Estimated by a model fitted to DFT

Formula  Space group  System  Theory  Remark  Result
HfO<sub>2</sub>  Pca2<sub>1</sub>  complex of an arsenic-on-oxygen substitution and a tantalum-on-hafnium substitution  surrogate HSE06  shallow levels aren't counted  transition level (-5/-4) above E<sub>v</sub> 5.84 eV
GaN  -  complex of a gallium interstitial and nickel at an interstitial site  ML-predicted HSE06  shallow levels aren't counted  acceptor level (-1/0) above E<sub>v</sub> 3.14 eV
ZnGaInO<sub>4</sub>  P2/m  complex of an antimony-on-zinc substitution and a zirconium-on-zinc substitution, an ordered alloy  ML-HSE06  shallow levels aren't counted  triple donor level (+2/+3) above E<sub>v</sub> 2.8 eV
diamond (C)  -  complex of a boron substitutional and a scandium substitutional  estimated HSE06  shallow levels aren't counted  double acceptor level (-2/-1) above E<sub>v</sub> 4.66 eV
tetragonal SrTiO3  I4/mcm  Li on Ti's site next to interstitial Li  estimated HSE06  shallow levels aren't counted  transition level (-2/0) above E<sub>v</sub> 1.02 eV
alpha-Al2O3  R-3c  La on Al's site next to interstitial Na  ML-HSE06  shallow levels aren't counted  triple donor level (+2/+3) above E<sub>v</sub> 0.05 eV
monoclinic Ga<sub>2</sub>O<sub>3</sub>  -  complex of a germanium-on-gallium substitution and a zinc-on-gallium substitution  ML-HSE06  shallow levels aren't counted  donor level (0/+1) above E<sub>v</sub> 0.61 eV
bromellite (BeO)  -  complex of a scandium-on-beryllium substitution and a vacancy on the oxygen sublattice  ML-estimated HSE06  shallow levels aren't counted  double donor level (+1/+2) above E<sub>v</sub> 2.92 eV
bixbyite Sc<sub>2</sub>O<sub>3</sub>  -  complex of potassium at an interstitial site and nitrogen at an interstitial site  surrogate HSE06  shallow levels aren't counted  triple donor level (+2/+3) above E<sub>v</sub> 1.58 eV
4H-SiC  P63mc  Sc on C's site next to interstitial vanadium (V, which isn't a vacancy)  surrogate HSE06  shallow levels aren't counted  double donor level (+1/+2) above E<sub>v</sub> 1.36 eV
zinc-blende GaP  F-43m  Mg on Ga's site next to a vacancy of P  surrogate HSE06  shallow levels aren't counted  transition level (0/+2) above E<sub>v</sub> 0.34 eV
Cu<sub>2</sub>O  Pn-3m  complex of a fluorine-on-oxygen substitution and a fluorine-on-oxygen substitution  estimated HSE06  shallow levels aren't counted  acceptor level (-1/0) above E<sub>v</sub> 1.4 eV
zircon-type HfSiO<sub>4</sub>  -  complex of a lanthanum-on-silicon substitution and a sodium-on-hafnium substitution  ML-estimated HSE06  shallow levels aren't counted  transition level (-4/-3) above E<sub>v</sub> 2.83 eV
CaF<sub>2</sub>  Fm-3m  complex of a boron-on-calcium substitution and a rhenium-on-calcium substitution  ML-HSE06  shallow levels aren't counted  transition level (+3/+4) above E<sub>v</sub> 2.45 eV
cubic Y2O3  Ia-3  B on Y's site next to Zn on Y's site  ML-predicted HSE06  shallow levels aren't counted  donor level (0/+1) above E<sub>v</sub> 1.15 eV
2H-MoS2  P63/mmc  La on Mo's site next to O on S's site  ML-predicted HSE06  shallow levels aren't counted  donor level (0/+1) above E<sub>v</sub> 0.09 eV